Approximate values from a learned model:

## Zr2AuB2 (space group Cmmm)
ML-r2SCAN meta-GGA results
root-mean-square Fermi velocity: 5.61 ×10⁵ m/s